Values estimated by a neural network for real and hypothetical materials (not first-principles results)

Calculations on ZrFePo (space group F-43m) with ML-HSE06 + SOC yield a mean electron mass of 0.63 m_e.
With ML-r²SCAN, we obtain for Ba2SrAs2 (space group P21/c) a mean electron mass of 0.76 m_e.
Calculations on Ga4Bi2SbTe2As3S3 (space group R3m) with ML-r2SCAN+rVV10 yield a mean electron mass of 0.215 m_e.
With ML-HSE06 with spin-orbit coupling where it matters, over all directions, we obtain for Mg2Al2S5 (space group P-3m1) a mean electron mass of 0.44 m_e.